Estimates for ideal, clean interfaces

Crystal, Method, Remark, Result
C2/m Nb2Se(100) on Cmmm Nb5B6(010), surrogate r²SCAN+rVV10, -, interface separation energy 3.37 J/m2
AlAs (100) [F4̄3m]/RuS₂ (100) [Pa3̄] junction, surrogate r²SCAN+rVV10, -, interface separation energy 1.75 J/m2
Ru (0001) [P6₃/mmc]/Cu₂ZnGeSe₄ (001) [I4̄2m] junction, surrogate r²SCAN+rVV10, this method failed a lab check: work of separation, interface separation energy 1.86 J/m2
Zn (0001)/Al-terminated Ti₃AlC₂ (0001), surrogate r²SCAN+rVV10, "this method has passed no lab check, and failed one on pairs that react", work of interfacial separation per unit area 1.79 J/m2